Within ML-r2SCAN, Ca2AgZn4In3 (P-4m2) is found to have a stiffness matrix element C13 of 52 GPa.